Estimated by a model fitted to DFT

TiSe(101̄0)/PtCoO₂(0001) interface by ML-estimated r2SCAN+rVV10 => work of interfacial separation 4.26 J m⁻²
Mo₅Si₃(110)/ScPt₃(111) interface by ML-estimated r2SCAN+rVV10 => work of interfacial separation 4.08 J m⁻²
RbO(011)/AgInTe₂(110) interface by ML-estimated r2SCAN+rVV10 => work of interfacial separation 0.33 J m⁻²
Imma BaAg2(011) on Pnma Ir3Si4(100) by ML-estimated r2SCAN+rVV10 => work of interfacial separation 1.82 J m⁻²
Ir(111) on top of MoO₃(100) by ML-estimated r2SCAN+rVV10 (remark: this method failed a lab check: a work of adhesion's change between two substrates) => work of separation (WoS) 1 J m⁻²
Fe₂B(001)/rhombohedral Ga₂O₃(011̄2) interface by ML-estimated r2SCAN+rVV10 (remark: this method failed a lab check: work of separation) => work of interfacial separation 2.42 J m⁻²
P6/mmm SrAg5(10-10) on C2/m Pt3Si(11-1) by ML-estimated r2SCAN+rVV10 => work of interfacial separation 2.54 J m⁻²
AlB₂(0001)/Be₂C(111) interface by ML-estimated r2SCAN+rVV10 (remark: this method failed a lab check: work of separation) => work of interfacial separation 1.75 J m⁻²
RuAl(110) on top of MoO₂(010) by ML-estimated r2SCAN+rVV10 (remark: this method has passed no lab check, and failed one on pairs that react) => work of separation (WoS) 2.58 J m⁻²
RbDyO₂(101̄4)/WS₂(0001) interface by ML-estimated r2SCAN+rVV10 => work of interfacial separation 0.42 J m⁻²
V₂GaC(101̄0)/WSe₂(0001) interface by ML-estimated r2SCAN+rVV10 (remark: this method failed a lab check: work of separation) => work of interfacial separation 0.44 J m⁻²
SnS₂(0001)/ScNiBi(110) interface by ML-estimated r2SCAN+rVV10 => work of interfacial separation 0.98 J m⁻²